# Surrogate-model predictions for real and hypothetical materials (not first-principles results)

## As<sub>12</sub>Se<sub>68</sub>Te<sub>20</sub> glass
ML-r2SCAN+rVV10 results
remark: a learned potential made the glass
elastic modulus: 14 GPa

## Ge<sub>39</sub>Si<sub>21</sub>Te<sub>40</sub> glass
ML-r2SCAN+rVV10 results
remark: a learned potential made the glass
elastic modulus: 39 GPa

## amorphous In59Zn28Sn7Hf6 oxide
ML-r2SCAN+rVV10 results
remark: a learned potential made the glass
elastic modulus: 109 GPa

## In<sub>29</sub>Zn<sub>16</sub>S<sub>35</sub>W<sub>20</sub> glass
ML-r2SCAN+rVV10 results
remark: a learned potential made the glass
elastic modulus: 58 GPa

## amorphous Sb71W19Hf10 oxide
ML-r2SCAN+rVV10 results
remark: a learned potential made the glass
elastic modulus: 71 GPa

## 31.6Ta<sub>2</sub>O<sub>5</sub>–47.4ZrO<sub>2</sub>–21.1TiO<sub>2</sub> glass (mol%)
ML-r2SCAN+rVV10 results
remark: a learned potential made the glass
elastic modulus: 110 GPa

## amorphous Al37Si37Zr15B11 oxynitride with 49% N
ML-r2SCAN+rVV10 results
remark: a learned potential made the glass
elastic modulus: 157 GPa

## non-crystalline Co<sub>39</sub>Fe<sub>42</sub>B<sub>14</sub>C<sub>5</sub>
ML-DFT-r2SCAN results
remark: a learned potential made the glass; the modulus is about 15% above a fully relaxed glass's
elastic modulus: 173 GPa

## amorphous Si36Ba42Se22
ML-r2SCAN+rVV10 results
remark: a learned potential made the glass
elastic modulus: 33 GPa

## 39HfO<sub>2</sub>–25SrO–25ZrO<sub>2</sub>–11PbO glass (mol%)
ML-r2SCAN+rVV10 results
remark: a learned potential made the glass
elastic modulus: 93 GPa

## 56.5ZrO<sub>2</sub>–25.9TiO<sub>2</sub>–10Al<sub>2</sub>O<sub>3</sub>–7.6Ta<sub>2</sub>O<sub>5</sub> glass (mol%)
ML-r2SCAN+rVV10 results
remark: a learned potential made the glass
elastic modulus: 131 GPa

## 53.2HfO<sub>2</sub>–40.4TiO<sub>2</sub>–6.4Nb<sub>2</sub>O<sub>5</sub> glass (mol%)
ML-r2SCAN+rVV10 results
remark: a learned potential made the glass
elastic modulus: 130 GPa

## amorphous Ba45Zr31Hf24 oxynitride with 47% N
ML-r2SCAN+rVV10 results
remark: a learned potential made the glass
elastic modulus: 69 GPa

## amorphous Sc61B30Zn9 oxide
ML-r2SCAN+rVV10 results
remark: a learned potential made the glass
elastic modulus: 112 GPa

## 52.2HfO<sub>2</sub>–24.2Al<sub>2</sub>O<sub>3</sub>–23.6ZrO<sub>2</sub> glass (mol%)
ML-r2SCAN+rVV10 results
remark: a learned potential made the glass
elastic modulus: 150 GPa

## Ge<sub>27</sub>Sb<sub>14</sub>Te<sub>59</sub> glass
ML-r2SCAN+rVV10 results
remark: a learned potential made the glass
elastic modulus: 23 GPa

## amorphous Ge45Te31Se24
ML-r2SCAN+rVV10 results
remark: a learned potential made the glass
elastic modulus: 26 GPa

## 68Ta<sub>2</sub>O<sub>5</sub>–16Bi<sub>2</sub>O<sub>3</sub>–16In<sub>2</sub>O<sub>3</sub> glass (mol%)
ML-r2SCAN+rVV10 results
remark: a learned potential made the glass
elastic modulus: 85 GPa

## amorphous Sn37Si30In27Te6
ML-r2SCAN+rVV10 results
remark: a learned potential made the glass
elastic modulus: 54 GPa

## 58.5ZrO<sub>2</sub>–35.1TiO<sub>2</sub>–6.4Nb<sub>2</sub>O<sub>5</sub> glass (mol%)
ML-r2SCAN+rVV10 results
remark: a learned potential made the glass
elastic modulus: 128 GPa

## non-crystalline Mn<sub>83</sub>Zr<sub>17</sub>
ML-DFT-r2SCAN results
remark: a learned potential made the glass; the modulus is about 15% above a fully relaxed glass's
elastic modulus: 90 GPa

## non-crystalline Ta<sub>54</sub>Al<sub>46</sub>
ML-DFT-r2SCAN results
remark: a learned potential made the glass; the modulus is about 15% above a fully relaxed glass's
elastic modulus: 162 GPa

## Ge<sub>78</sub>W<sub>22</sub> glass (ρ = 2.821 g/cm³)
ML-r2SCAN+rVV10 results
remark: a learned potential made the glass
elastic modulus: 141 GPa

## amorphous Si62Sc23Te15 oxide
ML-r2SCAN+rVV10 results
remark: a learned potential made the glass
elastic modulus: 64 GPa